Task: estimate the ML-r²SCAN result for a neutral vacant oxygen site (VO) in TiCdNa2O4 (Pc) (O-rich growth conditions).
Answer: formation energy 4.57 eV

Q: What does ML-r²SCAN give for IrGeTe (Cmc21)?
A: The CBM effective mass is 0.90 m0.

Task: estimate the ML-r2SCAN with HSE06 band edges result for a Ta2AlC/Ge (111) Schottky contact (remark: this method failed a lab check).
Answer: electron barrier height 0.48 eV

Q: What does ML-r²SCAN give for Rh8Pd6YLa2Sr3 (Cm)?
A: The shear modulus is 42.0 GPa.